Rough figures, taken from calculations and perturbed at random

Q: What does approximate HSE06 give for Hf on Al's site in theta-Al2O3?
A: The +1/0 charge-state transition energy above the VBM is 6 eV.

Q: What does approximate HSE06 give for an extra H atom between lattice sites as a nearest neighbour of an extra H atom between lattice sites in monoclinic ZrO2?
A: The transition level above valence band (0/-2) is 4.35 eV.

Q: What does approximate HSE06 give for a vacancy on the silicon site next to an oxygen interstitial in 4H-SiC (space group P63mc) (remark: v_Si–O_i(-2) can rearrange into a lower defect; v_Si–O_i can rearrange into a lower defect)?
A: The ε(-1/-2) above the valence band maximum is 1.69 eV.

Q: What does approximate HSE06 give for the Ga vacancy beside W at an In site in InGaZnO4 (space group P2/m) (an ordered alloy) (remark: W_In–v_Ga(0) can rearrange into a lower defect; W_In–v_Ga can rearrange into a lower defect)?
A: The transition level above valence band (+1/0) is 0.71 eV.

Task: estimate the approximate HSE06 result for Si on B's site next to a vacancy of N in h-BN (space group P63/mmc) (remark: Si_B–v_N(0) has rearranged away from the named sites).
Answer: 0/-1 level, VBM-referenced 3.98 eV

Task: estimate the approximate HSE06 result for La on Hf's site next to Lu on Hf's site in monoclinic HfO2 (space group P21/c) (remark: the host may rearrange around La_Hf–Lu_Hf(+2); the host may rearrange around La_Hf–Lu_Hf(+1)).
Answer: position of the +2/+1 level above the VBM 0.12 eV

Task: estimate the approximate HSE06 result for Fe at an Al site in wurtzite AlN.
Answer: ε(0/-1) − E_V 3.16 eV

Q: What does approximate HSE06 give for Zn substituting for Si beside Pt substituting for Si in silicon?
A: The 0/-1 level relative to the VBM is 0.77 eV.

Q: What does approximate HSE06 give for Si on Ga's site next to a vacancy of P in zinc-blende GaP (remark: Si_Ga–v_P can rearrange into a lower defect)?
A: The transition level above valence band (0/-1) is 1.58 eV.

Q: What does approximate HSE06 give for the Sb_Si-V_Ge pair in zinc-blende SiGe (an ordered alloy) (remark: Sb_Si–v_Ge(-1) can rearrange into a lower defect; Sb_Si–v_Ge(-2) can rearrange into a lower defect; Sb_Si–v_Ge can rearrange into a lower defect)?
A: The transition level above valence band (-1/-2) is 0.49 eV.

Q: What does approximate HSE06 give for a vacancy of Zr next to interstitial H in HfZrO4 (space group Pc) (an ordered alloy) (remark: the host may rearrange around v_Zr–H_i(0))?
A: The transition level above valence band (0/-1) is 1.67 eV.

Task: estimate the approximate HSE06 result for Mn on Ga's site next to a vacancy of Ga in wurtzite GaN.
Answer: ε(-1/-2) − E_V 1.53 eV

Q: What does approximate HSE06 give for the 1NN complex of a single Mg vacancy with Ga occupying one Mg site in B1 MgO?
A: The position of the -1/-3 level above the VBM is 6.72 eV.

Q: What does approximate HSE06 give for a nearest-neighbor pair of a H atom at an interstitial site and a missing La atom in rhombohedral LaAlO3 (space group R-3c) (remark: the host may rearrange around v_La–H_i(0))?
A: The ε(0/-2) − E_V is 0.84 eV.

Task: estimate the approximate HSE06 result for Hf on Ga's site next to Li on Ga's site in β-Ga2O3 (space group C2/m).
Answer: +1/0 level relative to the VBM 0.82 eV

Task: estimate the approximate HSE06 result for O vacancy in rutile TiO2 (remark: sensitive to the host's soft mode).
Answer: +2/+1 ionization level above the VBM 3.03 eV

Task: estimate the approximate HSE06 result for a single F atom replacing S immediately neighbouring a vacant Mo site in 2H-MoS2.
Answer: -1/-2 level relative to the VBM 1.05 eV

Q: What does approximate HSE06 give for Hf on Si's site next to P on Si's site in beta-Si3N4 (remark: some electrons of Hf_Si–P_Si(-5) may be the host's own; Hf_Si–P_Si(-5) may not be converged)?
A: The ε(-3/-5) referenced to the valence band edge is 5.31 eV.

Q: What does approximate HSE06 give for the nearest-neighbour pair of one C atom in place of a host Si atom and P occupying one Si site in α-quartz SiO2 (remark: the host may rearrange around C_Si–P_Si(-1))?
A: The +1/-1 ionization level above the VBM is 5.32 eV.

Task: estimate the approximate HSE06 result for the nearest-neighbour pair of a single As vacancy and a single H interstitial in zinc-blende GaAs (space group F-43m) (remark: v_As–H_i(-2) can rearrange into a lower defect; v_As–H_i can rearrange into a lower defect).
Answer: ε(0/-2) above the valence band maximum 1.43 eV

Q: What does approximate HSE06 give for the O vacancy beside substitutional N on the O sublattice in C-type Sc2O3 (remark: at or just beyond a band edge in HSE06)?
A: The -1/-2 level, VBM-referenced is 5.9 eV.

Q: What does approximate HSE06 give for the 1NN complex of the Sn monovacancy with one Nb atom in place of a host Sn atom in rutile SnO2 (remark: Nb_Sn–v_Sn(+1) can rearrange into a lower defect; the host may rearrange around Nb_Sn–v_Sn(+1); the host may rearrange around Nb_Sn–v_Sn(0); Nb_Sn–v_Sn can rearrange into a lower defect)?
A: The transition level above valence band (+1/0) is 1.65 eV.

Task: estimate the approximate HSE06 result for C on O's site next to Ga on In's site in bixbyite In2O3 (space group Ia-3) (remark: C_O–Ga_In(+6) may not be converged).
Answer: position of the +6/+4 level above the VBM 1.74 eV

Q: What does approximate HSE06 give for a single Si atom replacing Ge with the Ge monovacancy as its nearest neighbour in diamond-cubic Ge?
A: The thermodynamic charge transition level (-2/-3) from the valence band is 0.38 eV.

Q: What does approximate HSE06 give for a nearest-neighbor pair of Hf at an Y site and Hf substituting for Y in bixbyite Y2O3?
A: The transition level above valence band (+1/0) is 5.06 eV.

Task: estimate the approximate HSE06 result for a Na_Ca substitution paired with a vacant F site in CaF2 (space group Fm-3m).
Answer: E(0/-1) − E_VBM 8.62 eV